Na2Te (111) covered by YB12 (100), lattice match 2 was studied in ML-r2SCAN+rVV10 (remark: this method failed a lab check), where its work of separation equals 0.6 J/m².
Within ML-r2SCAN+rVV10, As2SO6 (001) covered by LaMg2 (111) (remark: this method failed a lab check) is found to have a work of separation of 3.5 J/m².
Nb3Si (100) covered by trigonal GeO2 (10-10), lattice match 4 was studied in ML-r2SCAN+rVV10 (remark: this method failed a lab check), where its work of separation equals 3.9 J/m².
Within ML-r2SCAN+rVV10, SrPd5 (10-10) covered by cubic BN (111)A, lattice match 3 (remark: this method failed a lab check) is found to have a work of separation of 2.6 J/m².
Within ML-r2SCAN+rVV10, InTe (100) covered by AuZn (110) (remark: this method failed a lab check) is found to have a work of separation of 1.1 J/m².
PrOCl (001) covered by GeS (100) was studied in ML-r2SCAN+rVV10 (remark: this method failed a lab check), where its work of separation equals 0.3 J/m².
Fd-3m Ti2C(100) on Fm-3m Pb(100) was studied in ML-r2SCAN+rVV10 (remark: this method failed a lab check), where its work of separation equals 1.9 J/m².
In2Ge2O7 (010) covered by cubic GeTe (110), lattice match 2 was studied in ML-r2SCAN+rVV10 (remark: this method failed a lab check), where its work of separation equals 1.1 J/m².
BaHBr (001) covered by SrHfO3 (010) was studied in ML-r2SCAN+rVV10 (remark: this method failed a lab check), where its work of separation equals 0.6 J/m².
ZnSe (110) covered by TlSbTe2 (10-14) was studied in ML-r2SCAN+rVV10 (remark: this method failed a lab check), where its work of separation equals 0.3 J/m².
CaSb2O6 (10-12) covered by Bi2Se3O10 (100) was studied in ML-r2SCAN+rVV10 (remark: this method failed a lab check), where its work of separation equals 0.8 J/m².
Within ML-r2SCAN+rVV10, Si (110) covered by P2O5 (100), lattice match 2 (remark: this method failed a lab check) is found to have a work of separation of 0.3 J/m².
SrAl4O7 (110) covered by CaZrO3 (001) was studied in ML-r2SCAN+rVV10 (remark: this method failed a lab check), where its work of separation equals 2.1 J/m².
ScRh3 (100) covered by TiSi2 (001) (Fddd) was studied in ML-r2SCAN+rVV10 (remark: this method failed a lab check), where its work of separation equals 5.5 J/m².
Within ML-r2SCAN+rVV10, cubic TaN (100) covered by Ta2Si (211) (remark: this method failed a lab check) is found to have a work of separation of 3.3 J/m².
Within ML-r2SCAN+rVV10, WP2 (010) covered by Nb3Si2 (100), lattice match 3 (remark: this method failed a lab check) is found to have a work of separation of 3.1 J/m².
P21/m Ir4Si5(001) on P63/mmc ZrCuO2(10-10) was studied in ML-r2SCAN+rVV10 (remark: this method failed a lab check), where its work of separation equals 2.1 J/m².
Within ML-r2SCAN+rVV10, Cs2S (100) covered by Sb2Te3 (0001) (remark: this method failed a lab check) is found to have a work of separation of 0.3 J/m².
ZnWO4 (110) covered by Li (110) was studied in ML-r2SCAN+rVV10 (remark: this method failed a lab check), where its work of separation equals 2.3 J/m².
Within ML-r2SCAN+rVV10, KNdS2 (10-11) covered by cubic ZrO2 (111), lattice match 2 (remark: this method failed a lab check) is found to have a work of separation of 0.6 J/m².
Rb2O (111) covered by Ir2Si (010), lattice match 3 was studied in ML-r2SCAN+rVV10 (remark: this method failed a lab check), where its work of separation equals 0.7 J/m².
BiInO3 (100) covered by NbSi2 (10-10) was studied in ML-r2SCAN+rVV10 (remark: this method failed a lab check), where its work of separation equals 2.4 J/m².
Within ML-r2SCAN+rVV10, HfSiO4 (100) covered by Pt2Te3 (0001) (remark: this method failed a lab check) is found to have a work of separation of 0.4 J/m².
Within ML-r2SCAN+rVV10, P-3m1 Sc2C(0001) on P63mc CdS(11-20) (remark: this method failed a lab check) is found to have a work of separation of 2.4 J/m².
Ca2Si (001) covered by PtSi (100) was studied in ML-r2SCAN+rVV10 (remark: this method failed a lab check), where its work of separation equals 2.4 J/m².
Within ML-r2SCAN+rVV10, FeP2 (001) covered by BaZrO3 (110), lattice match 2 (remark: this method failed a lab check) is found to have a work of separation of 1.5 J/m².
Ti5Se4 (100) covered by SiO2 (100) (P4_12_12) was studied in ML-r2SCAN+rVV10 (remark: this method failed a lab check), where its work of separation equals 1.8 J/m².
PbS (100) covered by ZnGeP2 (110) was studied in ML-r2SCAN+rVV10 (remark: this method failed a lab check), where its work of separation equals 0.5 J/m².
Bi2Te3 (0001) covered by SiC (110) (F-43m) was studied in ML-r2SCAN+rVV10 (remark: this method failed a lab check), where its work of separation equals 0.6 J/m².
Within ML-r2SCAN+rVV10, Fm-3m NbN(100) on Fm-3m ScAs(100) (remark: this method failed a lab check) is found to have a work of separation of 1.3 J/m².
Within ML-r2SCAN+rVV10, Y5Ge3 (0001) covered by ScAl3 (100) (remark: this method failed a lab check) is found to have a work of separation of 2.2 J/m².
Within ML-r2SCAN+rVV10, rhombohedral LaAlO3 (10-14) covered by Pt (100) (remark: this method failed a lab check) is found to have a work of separation of 1.6 J/m².